A fitted model's guesses for materials that may not exist:

formula, space group, case, method, remark, result
orthorhombic distrontium silicide, #62, -, ML-r2SCAN meta-GGA, -, mean lattice thermal conductivity with one isotope of each element at 300 K by the Boltzmann equation in r2SCAN 1.56 W/(m K)
cubic yttrium thallium oxide Y3TlO, #221, -, ML-r2SCAN+rVV10, -, predicted band gap 0.00 eV
KGd(CO3)2, Pmc21, Ca on K's site, ML-HSE06 hybrid DFT, further charges may be stable, transition level above valence band (+1/0) 5.37 eV
interface between a-La0.7Ba0.3O1.35 and GaN, -, -, ML-r2SCAN with hybrid band edges, a learned potential made the glass; this method failed a lab check, electron barrier 1.42 eV